{"formula": "melt-quenched amorphous Si0.91K0.09O1.865", "xc": "ML-r2SCAN", "remark": "a learned potential made the glass", "ε(0)": 4.39}